Throughout this document, values are a machine-learned model's estimates of what the named functional would produce, not calculations or measurements. Some random noise has been added.

When Ir(111) on M′-fergusonite-type YTaO4(010) with B at an areal density of 7.5 nm^-2 where the two meet (remark: this method failed a lab check: a work of adhesion's change between two substrates) is treated with ML-estimated r2SCAN+rVV10, the work of separation (relaxed separated slabs minus the joined interface, per unit area, with the impurity on its preferred side) is 2.0 J/m2.
For a system consisting of a layer of Ta(110) on a substrate of GaN(10-10) (wurtzite structure) with an amount of H equivalent to 0.39 ML sandwiched between them (remark: this method failed its lab check), the ML-estimated r2SCAN+rVV10 relaxed work of separation is 2.85 J/m².
ML-estimated r2SCAN+rVV10 interfacial work of separation (both surfaces relaxed, impurity retained by the one that binds it more strongly) for Co2Si-type Ni2Si(210) covered first with F impurities at 5.6e14 cm⁻² and then with Au(111) (remark: this method has passed no lab check, and failed one on pairs that react): about 1.2 J/m2.
According to ML-estimated r2SCAN, the separation energy per unit area (after relaxation, impurity kept on the side that minimizes the energy) for the Pt(111)-on-B-ended ReB2(0001) (rhenium diboride structure) interface carrying Mg at 3/4 monolayer coverage (remark: not checked against measurements) equals 2.4 J/m².
If you need the relaxed interfacial work of separation for Sn(100) deposited over Ti at an areal density of 10.8 nm^-2 on C40-type TaSi2(10-11) (remark: this method has passed no lab check, and failed one on pairs that react), ML-estimated r2SCAN+rVV10 gives about 3.3 J/m2.
For the film-substrate work of separation (including relaxation, with the impurity remaining on the surface where it is more stable) of Re(0001) deposited over C at a coverage of 0.38 ML on tugarinovite-type MoO2(-101) (remark: not checked against measurements), ML-estimated r2SCAN yields 1.7 J/m2.
